Surrogate-model predictions

According to ML-estimated HSE06, a germanium-on-silicon substitution complexed with a tellurium-on-carbon substitution in 3C-silicon carbide has a binding energy (positive if they attract) (Ge_Si(0) + Te_C(+2) → Ge_Si–Te_C(+2)) of -0.12 eV. At the estimated HSE06 level, a silicon-on-zinc substitution complexed with a zirconium-on-indium substitution in monoclinic InGaZnO₄ (IGZO) (space group P2/m) (ordered alloy structure) shows a binding energy (positive if they attract) (between neutral defects) of -0.42 eV. According to ML-estimated HSE06, a magnesium-on-silicon substitution complexed with antisite oxygen on the silicon sublattice in alpha-quartz silica (space group P3₂21) has a binding energy (positive if they attract) (Mg_Si(-2) + O_Si(0) → Mg_Si–O_Si(-2)) of 1.48 eV. At the ML-predicted HSE06 level, Al on Ga's site next to interstitial C in wurtzite GaN (space group P63mc) shows a binding energy (positive if they attract) (Al_Ga(0) + C_i(+1) → Al_Ga–C_i(+1)) of 0.12 eV. According to ML-HSE06, a substitutional tellurium impurity complexed with an interstitial oxygen atom in Ge (germanium) has a binding energy (positive if they attract) (between neutral defects) of 0.11 eV. At the estimated HSE06 level, an aluminum-on-hafnium substitution complexed with an arsenic-on-oxygen substitution in baddeleyite-type hafnium oxide shows a binding energy (positive if they attract) (Fermi level at the conduction band's bottom) of 0.72 eV. According to ML-predicted HSE06, a gallium-on-oxygen substitution complexed with a tin-on-silicon substitution in tetragonal HfSiO₄ (hafnium silicate) (space group I4₁/amd) has a binding energy (positive if they attract) (Ga_O(0) + Sn_Si(0) → Ga_O–Sn_Si(0)) of 0.95 eV. At the ML-HSE06 level, interstitial Be next to interstitial vanadium (V, which isn't a vacancy) in diamond cubic Si (space group Fd-3m) shows a binding energy (positive if they attract) (between neutral defects) of 1.11 eV. According to ML-predicted HSE06, a scandium-on-germanium substitution complexed with a titanium-on-germanium substitution in α-quartz germanium dioxide (space group P3₁21) has a binding energy (positive if they attract) (Fermi level at mid-gap) of 0.09 eV. At the ML-estimated HSE06 level, B on Cu's site next to interstitial H in Cu2O (space group Pn-3m) shows a binding energy (positive if they attract) (B_Cu(+1) + H_i(0) → B_Cu–H_i(+1)) of 1.35 eV. According to ML-estimated HSE06, a niobium-on-scandium substitution complexed with a tungsten-on-scandium substitution in C-type scandium oxide has a binding energy (positive if they attract) (Nb_Sc(0) + W_Sc(0) → Nb_Sc–W_Sc(0)) of 0.59 eV. According to surrogate HSE06, a sulfur-on-arsenic substitution complexed with an interstitial copper atom in GaAs (gallium arsenide) has a binding energy (positive if they attract) (Fermi level at the conduction band's bottom) of 0.66 eV.